Surrogate-model predictions

## polar orthorhombic HfO2, Lu_Hf-Se_O complex
ML-HSE06 results
binding energy with pair and constituents neutral: 1.34 eV

## 3C-SiC (space group F-43m), nearest-neighbour pair of a single Mg atom replacing C and substitutional B on the Si site
surrogate HSE06 results
complex binding energy for total charge +2: 3.04 eV

## θ-Al2O3, Ge on Al's site next to interstitial N
estimated HSE06 results
fixed-charge binding energy for Ge_Al(+1) + N_i(+2) → Ge_Al–N_i(+3): -1.46 eV

## cubic diamond (C), nearest-neighbor pair of a N atom at an interstitial site and Al substituting for C
estimated HSE06 results
binding energy for Al_C(+1) + N_i(+1) → Al_C–N_i(+2): 2.41 eV

## crystalline InGaZnO4, with Ga and Zn ordered in rows, 1NN complex of W on the In sublattice with Hf substituting for Ga
surrogate HSE06 results
neutral-state association energy: -0.13 eV

## wurtzite GaN, interstitial Mn atom adjacent to an interstitial H atom
estimated HSE06 results
neutral-state association energy: 1.34 eV

## wurtzite AlN, Mn on Al's site next to Sn on Al's site
ML-predicted HSE06 results
Fermi-level-dependent binding energy at mid-gap: 0.61 eV

## monoclinic ZrO2, substitutional As on the Zr site next to a single Na atom replacing Zr
ML-HSE06 results
binding energy with the Fermi level at mid-gap: 1.13 eV